## KHg2AlTe4 (C2221)
ML-r²SCAN+rVV10 results
energy of formation including the spin-orbit interaction: -0.53 eV per atom